{"compound": "AgNO3", "space_group": "R-3c", "method": "ML-DFT-r2SCAN", "highest polar longitudinal frequency [cm-1]": 1422}
{"compound": "BaMg14Y", "space_group": "P-31m, no. 162", "method": "ML-DFT-r2SCAN", "formation energy with spin-orbit coupling [eV/atom]": -0.03}